Approximate values from a learned model for real and hypothetical materials:

With ML-r²SCAN, we obtain for CrTc<sub>4</sub>Ti<sub>5</sub> in P4/mmm, #123 a reflectance (550 nm) of 51 %.
Calculations on CuGaNi<sub>2</sub> in Pmmm, #47 with ML-r²SCAN yield a reflectance (550 nm) of 59 %.